- orthorhombic Ni₂Ga(2 1 0) [Pnma, no. 62]: ML-RPBE RPBE-calculated hydrogen adsorption energy ΔE_H* -0.56 eV
- trigonal AlMo₂WN₅ [P-3m1, no. 164]: ML-r²SCAN formation energy -0.74 eV/atom
- AgNbO₃/Bi₀.₅La₀.₅GaO₃ heterojunction on a (001) SrTiO₃ substrate: an ML model of a dielectric-dependent hybrid + spin-orbit coupling (remark: this method failed a lab check) Ev(AgNbO₃) - Ev(La₀.₅Bi₀.₅GaO₃) 0.27 eV
- tetragonal Cu₂FeSnS₄(1 1 0) [I-4, no. 82]: an ML model of the study of adsorption in HSE06 (starting from r²SCAN's structures) HSE06 adsorption energy of CO -0.69 eV
- orthorhombic Lu₂RuO₅ [P2₁2₁2₁, no. 19]: ML-HSE predicted bandgap energy 1.96 eV
- ZrCo₂–3C-SiC(001) interface: ML-r²SCAN interface energy E_int 1.72 J/m²
- monoclinic Sn₂Ta₂O₇(1 1 -1) [C2/c, no. 15], from the bulk band edges: ML-HSE ionisation energy 6.33 eV
- orthorhombic C₄H₆CuGa₅ [Pmn2₁, no. 31]: ML-r²SCAN+rVV10 (remark: without LO-TO splitting) highest optical phonon frequency at Γ 2994 cm^-1
- hexagonal Ba(ClO₄)₂·3H₂O [P6₃/m, no. 176]: ML-r²SCAN (remark: without LO-TO splitting) highest optical phonon frequency at Γ 3775 cm^-1
- triclinic Ba₃Sr₃Be₂ZnTe₉ [P-1, no. 2]: ML-r²SCAN+rVV10 formation energy -1.50 eV/atom
- orthorhombic CrTiB(1 0 1) [Cmcm, no. 63]: ML-r²SCAN+rVV10 E_vac − EF 4.64 eV
- RbH2 [P-3m1]: ML-r²SCAN+D4 modulus of rigidity 6.9 GPa